Surrogate-model predictions

{"formula": "hexagonal titanium diboride (0001)/tetragonal iron platinum (100) stack", "xc": "estimated r2SCAN+rVV10", "ideal work of separation (W_sep) [J/m2]": 5.5}